Crystal & Space group & Method & Remark & Result \\
\hline
amorphous Nb74Si26 oxide & - & ML-r2SCAN with HSE06's shift & a learned potential made the glass; this method failed a lab check & predicted Tauc band gap 4.32 eV \\
trigonal AgIr$_{2}$O$_{6}$ & P$\bar{3}$1m, no. 162 & ML-DFT-r2SCAN & - & G-modulus 33.8 GPa \\